README: all listed values are machine-learned estimates of what the stated method would give and should not be cited as calculations or measurements. Some random noise has been added.

For the segregation energy per atom (most stable interface position minus a position inside the semiconductor) for the S_i defect at the interface between amorphous SnO2 and Si(001) (remark: an idealized interface; a learned potential made the glass), the ML-estimated r2SCAN value is -2.2 eV.
The ML-estimated r2SCAN number for the best-site segregation energy (interface minus semiconductor interior) of an extra Ta atom between lattice sites at the HfN/Si(001) interface (remark: an idealized interface) is -2.6 eV.
Within the ML-estimated r2SCAN approximation, the best-site segregation energy (interface minus semiconductor interior) for an extra B atom between lattice sites at the plane of contact between TiCu2Al and Si(111) (remark: an idealized interface) takes the value -3.7 eV.
In the ML-estimated r2SCAN description of a single Sb atom replacing Si at the boundary between Si(001) and a film of TiGa3 (remark: an idealized interface), the energy of segregation (dopant at the optimal interface site minus dopant in the semiconductor) is -0.4 eV.
If ML-estimated r2SCAN is used for substitutional Si at an interface site in the amorphous Ga2O3/Ge(001) stack (remark: an idealized interface; a learned potential made the glass), the resulting segregation energy per dopant atom is -1.5 eV.
For a system consisting of the Sn-on-Si substitution at the junction of amorphous Ga2O3 and Si3Ge(001) (remark: an idealized interface; a learned potential made the glass), the ML-estimated r2SCAN segregation energy (best interface site versus semiconductor bulk, negative values favour pile-up) is about 0.05 eV.
Estimated solute segregation energy (energy with the dopant at its preferred interface site less that with it in the semiconductor) for interstitial Nb where TaNi2 meets SiGe(001) (remark: an idealized interface) (ML-estimated r2SCAN): -2.23 eV.
The ML-estimated r2SCAN result for the interfacial segregation energy (energy at the preferred interface site, taking the semiconductor interior as zero) of one Sb atom in place of a host Si atom at the VGe2/Si(110) interface (remark: an idealized interface) is about -1.2 eV.
What does ML-estimated r2SCAN give for the best-site segregation energy of a single Co interstitial at the PtTe2/Si(110) interface (remark: an idealized interface)? -1.5 eV.
Applied to a single N interstitial where BaGe meets Si(111) (remark: an idealized interface), ML-estimated r2SCAN gives the segregation energy (negative when the best interface site is more stable than a site inside the semiconductor) as -2.0 eV.
In ML-estimated r2SCAN, the segregation energy (dopant energy at the best interface site minus that inside the semiconductor) associated with the Ge_Si substitutional defect placed at the CoSi2-on-Si(110) interface (remark: an idealized interface) is about 0.53 eV.
The interface segregation energy (lowest-energy interface site minus semiconductor bulk site) that ML-estimated r2SCAN assigns to the ZrSi/Si(110) heterointerface hosting the Al_i defect (remark: an idealized interface) is -1.8 eV.
The segregation energy per atom (most stable interface position minus a position inside the semiconductor) for interstitial Mn where Lu meets SiGe(110) (remark: an idealized interface), according to ML-estimated r2SCAN, is -2.62 eV.
We report the ML-estimated r2SCAN dopant segregation energy (positive if the dopant prefers the semiconductor interior to every interface site) for interstitial Hf placed at the PtSi (MnP type)-on-SiGe(110) interface (remark: an idealized interface) as about -2.96 eV.
